Rough figures, taken from calculations and perturbed at random

CuAu-I ordered InGaAs2 [P-4m2], H at an interstitial site next to Sn at a site normally held by In, an ordered alloy by approximate HSE06 → binding energy (positive if they attract) (Sn_In(+1) + H_i(+1) + 2 e⁻ → Sn_In–H_i(0)) -0.48 eV
HfSiO4 [I41/amd], Si substituting for Hf and one Y atom in place of a host Hf atom side by side by approximate HSE06 → binding energy of the complex formed via Si_Hf(-2) + Y_Hf(-1) → Si_Hf–Y_Hf(-3) -0.37 eV